Estimated by a model fitted to DFT

[ML-r2SCAN+rVV10] P-3m1 PdTe2(0001) on P63/mcm Sc5Si3(0001): work of separation = 2.4 J/m²
[ML-r2SCAN+rVV10] film of P-AuBr (001) on tetragonal InGaP2 (112) [zincblende (110)]: work of separation = 0.24 J/m²
[ML-r2SCAN+rVV10] I4/mmm TiH2(101) on Fm-3m Na2Se(111) (remark: this method failed a lab check: work of separation): work of separation = 0.32 J/m²
[ML-r2SCAN+rVV10] film of tetragonal Sr4P2O (001) on tetragonal BAsO4 (100): work of separation = 0.71 J/m²
[ML-r2SCAN+rVV10] film of bcc Mo (100) on L10 NbIr (101): work of separation = 4.64 J/m²
[ML-r2SCAN+rVV10] film of L10 MnPt (001) on AlB2-type ThNi2 (10-11): work of separation = 3.54 J/m²
[ML-r2SCAN+rVV10] F-43m AlP(100) on P63/mmc TlInS2(0001): work of separation = 0.35 J/m²
[ML-r2SCAN+rVV10] film of B20 PdGa (110) on trigonal Li2ZrF6 (20-21) (remark: this method failed a lab check: work of separation): work of separation = 0.21 J/m²